# Learned estimates of DFT results for known or invented materials (not simulated directly)

According to ML-r2SCAN, tetragonal Ga₄Zn₇La₃ (P42₁2, tetragonal) has a plasma frequency of 3.0 eV.
According to ML-r2SCAN, tetragonal Pb₂RhScLa (I4̄m2, tetragonal) has a plasma frequency of 2.9 eV.